Compound  Symmetry  Case  Functional  Remark  Result
YMgAsO  P4/nmm  (001) surface, from the bulk band edges  ML-HSE  -  E_vac − E_VBM 4.54 eV
Li3H11PbC4S2N4  P-1  -  ML-HSE  -  estimated band gap 3.84 eV
Al(001) bonded to LaAlO₃(10−10) (rhombohedral perovskite type)  -  -  ML-r2SCAN+rVV10  this method failed a lab check  W_sep 1.07 J m⁻²
Ag2ZnSiSe2S2  C2  -  ML-GW (G0W0@r2SCAN)  -  estimated band gap 2.24 eV